Estimated by a model fitted to DFT

Crystal  Functional  Remark  Work of separation [J/m²]
film of Nb (110) on LaRh2 (100)  estimated r2SCAN+rVV10  -  3.86
film of SiSe2 (010) on BiInO3 (110)  estimated r2SCAN+rVV10  -  0.28
Sr (001)/Pt-terminated PtCoO2 (0001) (delafossite structure)  estimated r2SCAN+rVV10  this method has passed no lab check, and failed one on pairs that react  3.33
Au (001)/La2O3 (0001) (A-type sesquioxide structure)  estimated r2SCAN+rVV10  this method failed a lab check: a work of adhesion's change between two substrates  0.87
film of Rb2Se (110) on InGaP2 (112) [zincblende (110)]  estimated r2SCAN+rVV10  -  0.72
film of TaNi2 (110) on YbHg (111)  estimated r2SCAN+rVV10  -  2.63
film of Pd (100) on SiC (100) (F-43m)  estimated r2SCAN+rVV10  this method failed a lab check: work of separation  5.28
film of V (110) on V2O5 (001)  estimated r2SCAN+rVV10  this method failed a lab check: work of separation  4.63